Surrogate-model predictions

{"compound": "silicon", "system": "Ag on Si's site next to Au on Si's site", "method": "ML-estimated HSE06", "remark": "shallow levels aren't counted", "0/-1 level, VBM-referenced [eV]": 0.69}
{"compound": "SiGe, ordered as zinc blende (the real alloy is random)", "system": "F_i interstitial paired with a Mn_i interstitial", "method": "ML-estimated HSE06", "remark": "shallow levels aren't counted", "ε(+1/0) referenced to the valence band edge [eV]": 0.5}
{"compound": "rutile SnO2", "system": "Ca on Sn's site next to Ga on Sn's site", "method": "ML-estimated HSE06", "remark": "shallow levels aren't counted", "position of the +1/0 level above the VBM [eV]": 0.44}
{"compound": "β-Si3N4", "system": "nearest-neighbour pair of P substituting for Si and the Hf-on-Si substitution", "method": "surrogate HSE06", "remark": "shallow levels aren't counted", "-1/-2 charge-state transition energy above the VBM [eV]": 4.86}
{"compound": "quartz-type GeO2", "system": "nearest-neighbor pair of tungsten replacing a germanium atom and magnesium substituting for germanium", "method": "estimated HSE06", "remark": "shallow levels aren't counted", "ε(0/-1) − E_V [eV]": 4.35}
{"compound": "monoclinic HfO2", "system": "Be on Hf's site next to La on Hf's site", "method": "ML-HSE06", "remark": "shallow levels aren't counted", "ε(0/-1) referenced to the valence band edge [eV]": 1.05}
{"compound": "wurtzite ZnO", "system": "vacant Zn site paired with one N atom in an interstitial position at nearest-neighbour distance", "method": "surrogate HSE06", "remark": "shallow levels aren't counted", "ε(0/-1) − E_V [eV]": 1.65}
{"compound": "wurtzite GaN", "space_group": "P63mc", "system": "single Y atom replacing Ga and Ga at an interstitial site side by side", "method": "estimated HSE06", "remark": "shallow levels aren't counted", "transition level above valence band (+1/-1) [eV]": 3.1}
{"compound": "wurtzite AlN", "system": "1NN complex of In occupying one Al site with a single Al vacancy", "method": "ML-HSE06", "remark": "shallow levels aren't counted", "ε(-2/-3) − E_V [eV]": 2.86}
{"compound": "baddeleyite (ZrO2)", "system": "complex of Ag at a Zr site and Ta in place of one Zr atom", "method": "ML-predicted HSE06", "remark": "shallow levels aren't counted", "transition level above valence band (0/-1) [eV]": 1.54}
{"compound": "β-Ga2O3", "system": "one Ga atom in an interstitial position in the first coordination shell of the Li_Ga substitutional defect", "method": "ML-HSE06", "remark": "shallow levels aren't counted", "transition level for +2/+1 relative to the VBM [eV]": 0.72}
{"compound": "rhombohedral LaAlO3", "system": "As_Al-Ca_Al complex", "method": "ML-HSE06", "remark": "shallow levels aren't counted", "+3/+2 thermodynamic level (from VBM) [eV]": 0.23}
{"compound": "θ-Al2O3", "system": "vacancy of Al next to interstitial Ni", "method": "estimated HSE06", "remark": "shallow levels aren't counted", "thermodynamic -2/-3 level above the valence band [eV]": 5.82}
{"compound": "zinc-blende SiC", "system": "As-on-Si substitution paired with a single Cl atom replacing C at nearest-neighbour distance", "method": "ML-predicted HSE06", "remark": "shallow levels aren't counted", "ε(+1/0) above the valence band maximum [eV]": 2.17}
{"compound": "germanium", "system": "Be on Ge's site next to Ga on Ge's site", "method": "ML-predicted HSE06", "remark": "shallow levels aren't counted", "-1/-2 charge-state transition energy above the VBM [eV]": 0.21}
{"compound": "zinc-blende AlAs", "system": "complex of a F interstitial and interstitial H", "method": "ML-predicted HSE06", "remark": "shallow levels aren't counted", "ε(0/-2) above the valence band maximum [eV]": 1.72}
{"compound": "bulk 2H-MoS2", "system": "1NN complex of the Na_Mo substitutional defect with an empty S lattice site", "method": "ML-HSE06", "remark": "shallow levels aren't counted", "thermodynamic 0/-1 level above the valence band [eV]": 0.14}
{"compound": "HfZrO4", "space_group": "Pc", "system": "Na_Zr-Ti_Zr pair, an ordered alloy", "method": "estimated HSE06", "remark": "shallow levels aren't counted", "+1/0 level, VBM-referenced [eV]": 0.68}
{"compound": "alpha-quartz SiO2", "space_group": "P3221", "system": "one C atom in place of a host Si atom paired with the Fe interstitial at nearest-neighbour distance", "method": "ML-estimated HSE06", "remark": "shallow levels aren't counted", "0/-1 thermodynamic level (from VBM) [eV]": 6.59}
{"compound": "cubic diamond (C)", "system": "Br_C-Cl_C complex", "method": "surrogate HSE06", "remark": "shallow levels aren't counted", "+2/+1 charge-state transition energy above the VBM [eV]": 1.4}
{"compound": "bulk 2H-WS2", "system": "Cu_i-S_i pair", "method": "ML-estimated HSE06", "remark": "shallow levels aren't counted", "+1/0 level relative to the VBM [eV]": 0.78}
{"compound": "InGaZnO4", "space_group": "P2/m", "system": "nearest-neighbour pair of a single Mg atom replacing In and the Ca-on-Ga substitution, an ordered alloy", "method": "estimated HSE06", "remark": "shallow levels aren't counted", "thermodynamic charge transition level (0/-1) from the valence band [eV]": 0.66}
{"compound": "sphalerite ZnSe", "system": "one Be atom in place of a host Zn atom and Si on the Zn sublattice side by side", "method": "estimated HSE06", "remark": "shallow levels aren't counted", "thermodynamic +2/0 level above the valence band [eV]": 1.99}
{"compound": "ZB GaAs", "system": "nearest-neighbour configuration of Ti at a site normally held by Ga and the Si_As substitutional defect", "method": "surrogate HSE06", "remark": "shallow levels aren't counted", "location of ε(0/-1) above the valence band edge [eV]": 1.15}
{"compound": "hexagonal La2O3", "system": "substitutional Ge on the La site and Zn substituting for La on neighbouring sites", "method": "ML-predicted HSE06", "remark": "shallow levels aren't counted", "thermodynamic charge transition level (+3/+2) from the valence band [eV]": 0.1}
{"compound": "zinc-blende InP", "system": "complex of substitutional Ga on the P sublattice and Sr in place of one In atom", "method": "ML-predicted HSE06", "remark": "shallow levels aren't counted", "+1/0 level relative to the VBM [eV]": 0.41}
{"compound": "wurtzite BeO", "space_group": "P63mc", "system": "fluorine atom at an interstitial site next to interstitial nitrogen", "method": "ML-estimated HSE06", "remark": "shallow levels aren't counted", "ε(-2/-4) − E_V [eV]": 7.75}
{"compound": "sinoite (Si2N2O)", "system": "Ba_Si-F_i complex", "method": "surrogate HSE06", "remark": "shallow levels aren't counted", "-2/-3 level relative to the VBM [eV]": 3.6}
{"compound": "cubic Y2O3", "space_group": "Ia-3", "system": "complex of an extra Li atom between lattice sites and an interstitial Li atom at nearest-neighbour separation", "method": "estimated HSE06", "remark": "shallow levels aren't counted", "transition level above valence band (+2/0) [eV]": 4.98}